Properties predicted by machine learning (not simulated directly).

When PbHf0.25Ti0.75O3/NaTaO3 on BaSnO3(001) is calculated with an ML model of a dielectric-dependent hybrid with spin–orbit coupling (remark: this method failed a lab check), the conduction-band offset (NaTaO$_3$ minus PbHf$_{0.25}$Ti$_{0.75}$O$_3$) is 0.44 eV. We ran ML-DFT-r2SCAN on an Os contact on O-terminated diamond (111) and found that its interfacial energy is -0.10 J/m². We ran ML-r2SCAN+rVV10 with HSE06 band edges on La$_{Mg}$ in Mg$_4$Se$_{10}$Sr$_2$Zr [C2] (growth conditions giving the lowest defect formation energy) (remark: further charges may be stable) and found that its ΔH$_f$ (E$_F$ = E$_{VBM}$ + E$_g$/2) is 1.08 eV. We ran ML-r2SCAN+rVV10 with HSE06 band edges on TiS$_2$/1L-MoTe$_2$ (remark: this method failed a lab check) and found that its electron Schottky barrier is 1.42 eV. When In0.5Ga0.5As/In0.875Ga0.125As0.8125Sb0.1875 on InAs(110) is calculated with ML-HSE06 with spin–orbit coupling (remark: this method failed a lab check), the valence-band offset (In$_{0.5}$Ga$_{0.5}$As minus In$_{0.875}$Ga$_{0.125}$As$_{0.8125}$Sb$_{0.1875}$) is -0.08 eV. We ran ML-r2SCAN+rVV10 with HSE06 band edges on a film of Re (0001) on AlGaN$_2$ (010) [wurtzite (10-10)] (remark: this method failed a lab check) and found that its electron Schottky barrier is 1.94 eV. When Mo$_3$Nb$_2$O$_{14}$ [Pm] is calculated with ML-r2SCAN+rVV10, the compression modulus is 76 GPa. When BrGeN [Pmmn] is calculated with ML-r2SCAN+rVV10 (remark: without LO-TO splitting), the highest-frequency Γ mode without LO–TO splitting is 802 cm^-1.